Estimates, from a fitted model

ML-estimated index of refraction
Cu2AgAs5Se10: 3.58
Sr4AsNO (I4mm, tetragonal): 2.64
Ag6B3RhF18: 1.53
CsCr(SiO3)2: 1.75
Zn(NF3)2Br2: 1.54
Pb0.51Sr0.49Ti0.995Cr0.005O3: 2.49
BaRbCl3 (P21/c, monoclinic): 1.57
AsF3: 1.47
Eu2Au5Cl21: 2.01
Rb2MnV2O6Br2: 1.85
CsNbSO6: 1.78
GdY7S12 (I212121, orthorhombic): 2.53
Pd2AgF5: 1.94
Hg4OBr6 (P63mc, hexagonal): 2.15
LiScRh4O8: 2.68